# Machine-learning estimates for materials that may not exist

[ML-r2SCAN+rVV10 with HSE06 band edges] P63/m Sr3GaN3(0001) on P63/mmc AgAlO2(11-20), fit 2: valence band offset ΔEv (positive if lower in AgAlO2) = 0.77 eV
[ML-r2SCAN+rVV10 with HSE06 band edges] P63/mmc BN(0001) on P42/mnm SnO2(110), fit 3: valence band offset ΔEv (positive if lower in SnO2) = 2.25 eV
[ML-r2SCAN+rVV10 with HSE06 band edges] P-6m2 GaSe (0001)/Pnma BaSi2O5 (100) heterointerface: valence band offset ΔEv (positive if lower in BaSi2O5) = 0.77 eV
[ML-r2SCAN+rVV10 with HSE06 band edges] I-42d AgAlS2(101) on Pnma Sr3GeO(010), fit 2: valence band offset ΔEv (positive if lower in Sr3GeO) = -2.52 eV
[ML-r2SCAN+rVV10 with HSE06 band edges] P-4m2 InGaSb2 (100) [zincblende (110)]/Fm-3m RaF2 (110) heterointerface: valence band offset ΔEv (positive if lower in RaF2) = 5.54 eV
[ML-r2SCAN+rVV10 with HSE06 band edges] P2_1/c NdSe2 (100)/Amm2 BaTiO3 (100) heterointerface (remark: 4f levels left out): valence band offset ΔEv (positive if lower in BaTiO3) = 2.92 eV
[ML-r2SCAN+rVV10 with HSE06 band edges] I-42d CuInSe2 (101)/P-3m1 CaMg2N2 (0001) heterointerface: valence band offset ΔEv (positive if lower in CaMg2N2) = -0.22 eV
[ML-r2SCAN+rVV10 with HSE06 band edges] R-3m Ca2AsI (0001)/P6_1 In2Se3 (10-10) heterointerface: valence band offset ΔEv (positive if lower in In2Se3) = 0.93 eV
[ML-r2SCAN+rVV10 with HSE06 band edges] Fm-3m GeTe (110)/P4/nmm LaOF (101) heterointerface: valence band offset ΔEv (positive if lower in LaOF) = 3.29 eV
[ML-r2SCAN+rVV10 with HSE06 band edges] P4/nmm BaHCl (101)/Ia-3 Y2O3 (110) heterointerface: valence band offset ΔEv (positive if lower in Y2O3) = 0.47 eV
[ML-r2SCAN+rVV10 with HSE06 band edges] Pna2_1 ZnSiN2 (100)/C2/c SrSiO3 (10-1) heterointerface: valence band offset ΔEv (positive if lower in SrSiO3) = 1.79 eV
[ML-r2SCAN+rVV10 with HSE06 band edges] Ia-3 Pr2O3(110) on Imma ZnGa7(010) (remark: 4f levels left out): valence band offset ΔEv (positive if lower in ZnGa7) = -2.80 eV
[ML-r2SCAN+rVV10 with HSE06 band edges] I-42d CaGeN2 (101)/P-3m1 Ge2As2Te5 (0001) heterointerface: valence band offset ΔEv (positive if lower in Ge2As2Te5) = -0.67 eV
[ML-r2SCAN+rVV10 with HSE06 band edges] Fd-3m C (110)/F-43m NbRuSb (100) heterointerface: valence band offset ΔEv (positive if lower in NbRuSb) = -0.43 eV
[ML-r2SCAN+rVV10 with HSE06 band edges] I4/mcm CsN3 (112)/P6_3/mmc BN (0001) heterointerface: valence band offset ΔEv (positive if lower in BN) = 1.20 eV
[ML-r2SCAN+rVV10 with HSE06 band edges] P6_3mc CdS (0001)A/Pnma MoO3 (100) heterointerface: valence band offset ΔEv (positive if lower in MoO3) = 2.40 eV